Estimated by a model fitted to DFT

m-ZrO2, complex formed by La incorporated on the Zr sublattice and a native O interstitial
functional: ML-HSE06
binding energy (energy released on pairing) for E_F at midgap: 0.24 eV

α-quartz SiO2, complex formed by P incorporated on the O sublattice and H in an interstitial position
functional: ML-predicted HSE06
binding energy (energy released on pairing) for P_O^•• + H_i^• ⇌ (P_O-H_i)^•••: -0.81 eV

beta-Si3N4, complex formed by Sn incorporated on the Si sublattice and C in an interstitial position
functional: estimated HSE06
binding energy (energy released on pairing) for Sn_Si^× + C_i′ ⇌ (Sn_Si-C_i)′: 0.63 eV

HfO2 (space group Pca2_1), complex formed by Mg incorporated on the Hf sublattice and F in an interstitial position
functional: ML-estimated HSE06
binding energy (energy released on pairing) for neutral pair from neutral constituents: 0.56 eV

SiC (space group P63mc), W migration by the interstitial mechanism, 4H, charge +1
functional: estimated HSE06
migration barrier: 2.6 eV

hexagonal La2O3 (space group P-3m1), complex formed by Ca incorporated on the La sublattice and Li incorporated on the La sublattice
functional: surrogate HSE06
remark: shallow levels aren't counted
transition level (-1/-3) above E_v: 1.51 eV

zinc-blende SiGe, complex formed by N incorporated on the Ge sublattice and Se incorporated on the Si sublattice, ordered arrangement of the alloy atoms
functional: ML-predicted HSE06
binding energy (energy released on pairing) for N_Ge′ + Se_Si^× ⇌ (N_Ge-Se_Si)′: 1.48 eV

MgO (space group Fm-3m), complex formed by Cu incorporated on the Mg sublattice and a missing Mg atom
functional: surrogate HSE06
remark: shallow levels aren't counted
acceptor level (0/-1) above E_v: 0.82 eV

rhombohedral LaAlO3, migration of the Br interstitial, q = -1
functional: estimated r2SCAN
migration barrier: 1.3 eV

w-AlN, complex formed by As incorporated on the N sublattice and Cl in an interstitial position
functional: ML-predicted HSE06
remark: shallow levels aren't counted
triple donor level (+3/+2) above E_v: 0.37 eV

TiSi2 (space group Fddd), Al migration by the vacancy mechanism, C54, on Si's site, paired with a vacancy of Si
functional: estimated r2SCAN
migration barrier: 1.24 eV

α-GaN, complex formed by Ag incorporated on the Ga sublattice and Li in an interstitial position
functional: ML-predicted HSE06
binding energy (energy released on pairing) for E_F at midgap: 1.43 eV

wurtzite BeO (space group P6_3mc), complex formed by P incorporated on the Be sublattice and K in an interstitial position
functional: surrogate HSE06
binding energy (energy released on pairing) for neutral pair from neutral constituents: 4.27 eV

Ge-I, complex formed by the vacancy and Na in an interstitial position
functional: ML-HSE06
remark: shallow levels aren't counted
double acceptor level (-1/-2) below E_c: 0.45 eV

rutile GeO2 (space group P42/mnm), In on Ge's site next to Sb on Ge's site
functional: estimated HSE06
remark: shallow levels aren't counted
donor level (+1/0) above E_v: 0.04 eV

β-Ga2O3, complex formed by Ag incorporated on the Ga sublattice and In incorporated on the Ga sublattice
functional: ML-HSE06
remark: shallow levels aren't counted
double acceptor level (-1/-2) above E_v: 1.95 eV

HfSiO4 (space group I41/amd), Si on O's site next to Zr on Hf's site
functional: ML-HSE06
binding energy (energy released on pairing) for Si_O^•••••• + Zr_Hf^× ⇌ (Si_O-Zr_Hf)^••••••: 0.24 eV

zinc-blende InP, complex formed by Ge incorporated on the In sublattice and Si incorporated on the In sublattice
functional: estimated HSE06
binding energy (energy released on pairing) for E_F at the CBM: -0.34 eV

α-Al2O3, complex formed by Be incorporated on the Al sublattice and Y incorporated on the Al sublattice
functional: ML-estimated HSE06
remark: shallow levels aren't counted
acceptor level (0/-1) above E_v: 1.42 eV

GaSb (space group F-43m), Ta migration by the interstitial mechanism, zinc-blende, charge +1
functional: surrogate HSE06
migration barrier: 1.4 eV

HfZrO4 (space group Pc), complex formed by Li incorporated on the Zr sublattice and Mn in an interstitial position, ordered arrangement of the alloy atoms
functional: ML-HSE06
binding energy (energy released on pairing) for Li_Zr′′′ + Mn_i^× ⇌ (Li_Zr-Mn_i)′′′: 0.74 eV

2H-MoS2, complex formed by Zr incorporated on the Mo sublattice and a missing Mo atom
functional: ML-HSE06
binding energy (energy released on pairing) for neutral pair from neutral constituents: 1.1 eV

C (space group Fd-3m), complex formed by a substitutional P atom and a substitutional Se atom
functional: surrogate HSE06
binding energy (energy released on pairing) for P_C^× + Se_C^× ⇌ (P_C-Se_C)^×: 0.8 eV

InGaZnO4 (space group P2/m), complex formed by Al incorporated on the Zn sublattice and Na incorporated on the Zn sublattice, ordered arrangement of the alloy atoms
functional: estimated HSE06
binding energy (energy released on pairing) for neutral pair from neutral constituents: 3.05 eV